Calculated results with some random noise added

crystal, space group, system, method, remark, result
InGaZnO4 (IGZO), No. 10, "vacancy–vacancy defect pair (V_Zn–V_O), chemically ordered alloy", approximate DFT-HSE06, -, (+1/0) thermodynamic transition level below the conduction band edge 2.6 eV
m-zirconium dioxide, -, H–vacancy defect pair (H_i–V_O), approximate DFT-HSE06, -, complex binding energy for V_O[0] + H_i[−1] -> (V_O–H_i)[−1] (energy released on pairing) 0.99 eV
wurtzite GaN, P63mc, S on N's site next to Sc on Ga's site, approximate DFT-HSE06, -, complex binding energy for Fermi level at the valence band maximum (energy released on pairing) -0.01 eV
cubic gallium phosphide, -, vacancy–Cd defect pair (V_Ga–Cd_Ga), approximate DFT-HSE06, Cd_Ga–v_Ga can rearrange into a lower defect; v_Ga can rearrange into a lower defect, complex binding energy for Cd_Ga[−1] + V_Ga[−1] -> (Cd_Ga–V_Ga)[−2] (energy released on pairing) 0.5 eV